Machine-learning estimates, not calculations

estimated hybrid DFT (HSE06) predicts that F on O's site next to interstitial Fe in InGaZnO4 (P2/m) (an ordered alloy) (remark: shallow levels aren't counted) has a (3+/2+) triple donor level above the valence band of 1.24 eV. surrogate hybrid DFT (HSE06) predicts that the (C_O–W_Hf) defect complex in monoclinic HfO₂ (P2₁/c, no. 14) (remark: shallow levels aren't counted) has a (4+/0) transition level above the valence band of 2.34 eV. ML-estimated hybrid DFT (HSE06) predicts that the (Mg_Ce–Sc_Ce) defect complex in ceria (CeO₂) (remark: shallow levels aren't counted) has a (0/-) acceptor level above the valence band of 1.06 eV. ML-predicted hybrid DFT (HSE06) gives the (Fe_Ga–Ta_Ga) defect complex in monoclinic Ga₂O₃ (remark: shallow levels aren't counted) a (2+/+) double donor level above the valence band of 2.85 eV. ML-estimated hybrid DFT (HSE06) gives the (Sc_Si–Kᵢ) defect complex in 4H-SiC (P6₃mc, no. 186) (remark: shallow levels aren't counted) a (+/0) donor level above the valence band of 0.15 eV. ML-predicted hybrid DFT (HSE06) predicts that the (Mn_Zr–V_Zr) defect complex in ordered Hf₀.₅Zr₀.₅O₂ (Pc, no. 7) (ordered alloy phase) (remark: shallow levels aren't counted) has a (-/2-) double acceptor level above the valence band of 1.9 eV. ML-hybrid DFT (HSE06) gives the (I_O–Liᵢ) defect complex in hexagonal La₂O₃ (P3̄m1, no. 164) (remark: shallow levels aren't counted) a (6+/4+) transition level above the valence band of 0.16 eV. estimated hybrid DFT (HSE06) predicts that the complex formed by O replacing N and an interstitial vanadium atom in h-BN (remark: shallow levels aren't counted) has a (-/2-) double acceptor level above the valence band of 5.49 eV. surrogate hybrid DFT (HSE06) gives Te on As's site next to interstitial Fe in zinc-blende GaAs (F-43m) (remark: shallow levels aren't counted) a (2+/+) double donor level above the valence band of 0.36 eV. surrogate hybrid DFT (HSE06) predicts that the (As_O–Hf_Si) defect complex in alpha-quartz SiO₂ (P3₂21, no. 154) (remark: shallow levels aren't counted) has a (4+/3+) transition level above the valence band of 0.73 eV. estimated hybrid DFT (HSE06) gives the (As_Hf–Cuᵢ) defect complex in HfSiO₄ (I4₁/amd, no. 141) (remark: shallow levels aren't counted) a (2+/0) transition level above the valence band of 3.02 eV. ML-hybrid DFT (HSE06) gives the (F_O–Lu_Be) defect complex in wurtzite BeO (P6₃mc, no. 186) (remark: shallow levels aren't counted) a (2+/0) transition level above the valence band of 5.97 eV. surrogate hybrid DFT (HSE06) gives the (Ba_Zr–Nb_Zr) defect complex in m-ZrO₂ (remark: shallow levels aren't counted) a (2-/3-) triple acceptor level above the valence band of 4.86 eV. ML-predicted hybrid DFT (HSE06) gives a vacancy of O next to interstitial Ni in bixbyite In2O3 (Ia-3) (remark: shallow levels aren't counted) a (2+/+) double donor level above the valence band of 2.47 eV. estimated hybrid DFT (HSE06) predicts that the (C_Ga–Niᵢ) defect complex in GaN (remark: shallow levels aren't counted) has a (+/0) donor level above the valence band of 3.05 eV. ML-hybrid DFT (HSE06) gives Mg on Sn's site next to interstitial Na in rutile SnO2 (P42/mnm) (remark: shallow levels aren't counted) a (0/-) acceptor level above the valence band of 0.76 eV.